Within ML-r²SCAN with HSE06's shift, TiSiHfO<sub>x</sub> glass (Ti:Si:Hf = 46:36:18) (remark: a learned potential made the glass; this method failed a lab check) is found to have an estimated Tauc gap of 4.37 eV.
As–Sb–Te–S glass (16 at.% As, 47 at.% Sb, 30 at.% Te and 7 at.% S) was studied in ML-r²SCAN with HSE06's shift (remark: a learned potential made the glass; this method failed a lab check), where its estimated Tauc gap equals 0.45 eV.
Ag–Ge–Te glass (39 at.% Ag, 31 at.% Ge and 30 at.% Te) was studied in ML-r²SCAN with HSE06's shift (remark: a learned potential made the glass; this method failed a lab check), where its estimated Tauc gap equals 0.44 eV.
Within ML-r²SCAN with HSE06's shift, Zr<sub>0.42</sub>Al<sub>0.27</sub>La<sub>0.16</sub>Mg<sub>0.15</sub>O<sub>x</sub> glass (remark: a learned potential made the glass; this method failed a lab check) is found to have an estimated Tauc gap of 5.41 eV.
Bi<sub>0.49</sub>Al<sub>0.29</sub>Si<sub>0.13</sub>Zr<sub>0.09</sub>O<sub>x</sub> glass was studied in ML-r²SCAN with HSE06's shift (remark: a learned potential made the glass; this method failed a lab check), where its estimated Tauc gap equals 3.71 eV.
Within ML-r²SCAN with HSE06's shift, Ta–Ga–Se glass (37 at.% Ta, 21 at.% Ga and 42 at.% Se) (remark: a learned potential made the glass; this method failed a lab check) is found to have an estimated Tauc gap of 2.07 eV.
aluminum lanthanum boron oxynitride glass (Al<sub>0.76</sub>La<sub>0.13</sub>B<sub>0.11</sub>O<sub>0.782</sub>N<sub>0.479</sub>) was studied in ML-r²SCAN with HSE06's shift (remark: a learned potential made the glass; this method failed a lab check), where its estimated Tauc gap equals 4.70 eV.
Within ML-r²SCAN with HSE06's shift, amorphous Li76Ti13Hf11 oxide (remark: a learned potential made the glass; this method failed a lab check) is found to have an estimated Tauc gap of 4.68 eV.
Within ML-r²SCAN with HSE06's shift, Si<sub>0.56</sub>Zn<sub>0.35</sub>Al<sub>0.09</sub>O<sub>x</sub> glass (remark: a learned potential made the glass; this method failed a lab check) is found to have an estimated Tauc gap of 4.55 eV.
Al<sub>0.5</sub>P<sub>0.47</sub>W<sub>0.03</sub>O<sub>x</sub> glass was studied in ML-r²SCAN with HSE06's shift (remark: a learned potential made the glass; this method failed a lab check), where its estimated Tauc gap equals 5.89 eV.
Ta–Ge–Se glass (62 at.% Ta, 29 at.% Ge and 9 at.% Se) was studied in ML-r²SCAN with HSE06's shift (remark: a learned potential made the glass; this method failed a lab check), where its estimated Tauc gap equals 2.68 eV.
Within ML-r²SCAN with HSE06's shift, Si<sub>0.68</sub>K<sub>0.19</sub>Na<sub>0.13</sub>O<sub>x</sub> glass (remark: a learned potential made the glass; this method failed a lab check) is found to have an estimated Tauc gap of 6.02 eV.
Within ML-r²SCAN with HSE06's shift, HfTaLaO<sub>x</sub> glass (Hf:Ta:La = 85:9:6) (remark: a learned potential made the glass; this method failed a lab check) is found to have an estimated Tauc gap of 5.19 eV.
Ge<sub>0.49</sub>Sn<sub>0.34</sub>W<sub>0.17</sub>O<sub>x</sub> glass was studied in ML-r²SCAN with HSE06's shift (remark: a learned potential made the glass; this method failed a lab check), where its estimated Tauc gap equals 3.92 eV.
Al<sub>0.48</sub>Lu<sub>0.28</sub>Ti<sub>0.17</sub>Sc<sub>0.07</sub>O<sub>x</sub> glass was studied in ML-r²SCAN with HSE06's shift (remark: a learned potential made the glass; this method failed a lab check), where its estimated Tauc gap equals 4.51 eV.
amorphous Bi10P9Te48Se33 was studied in ML-r²SCAN with HSE06's shift (remark: a learned potential made the glass; this method failed a lab check), where its estimated Tauc gap equals 0.78 eV.